Estimates, from a fitted model

For each compound: ML-estimated thermal conductivity κ [W/(m K)]; ML-estimated formation energy [eV/atom]; ML-estimated Hill shear modulus [GPa]
Mo$_{3}$PdS$_{8}$ = 20 -0.71 29
Ni$_{3}$O$_{4}$ = 10 -1.12 74
Ge$_{0.01}$Si$_{0.99}$O$_{2}$ = 5.7 -3.14 44
YbNi2S2 = 6.0 -1.10 45
Li$_{2}$ScFeCl$_{8}$ = 1.5 -1.86 11
ZnB₄As₄Se = 62 -0.18 90
Mo$_{0.98}$V$_{0.02}$S$_{2}$ = 69 -0.98 39
Mn$_{3}$Ge$_{2}$Te$_{6}$ (#163) = 1.5 -0.34 15